Estimates for ideal, clean interfaces

Task: estimate the ML-estimated r2SCAN+rVV10 result for Cr3Si (111)/AlN (0001)A (remark: this method failed a lab check: work of separation).
Answer: work of separation 4.33 J/m²

Task: estimate the ML-estimated r2SCAN+rVV10 result for MnIr (101)/YAlO3 (110) (remark: this method failed a lab check: work of separation).
Answer: work of separation 1.76 J/m²